Properties predicted by machine learning for real and hypothetical materials

Q: What does an ML model of the study of a defect (r²SCAN+rVV10, against HSE06's band edges) give for an O dopant on a Cl site in silver tetrachloropalladate(II) (Ag2PdCl4) (space group No. 64) (remark: further charges may be stable)?
A: The E_f(defect) at EF = (EV + EC)/2 for the most favorable chemical potentials is 1.6 eV.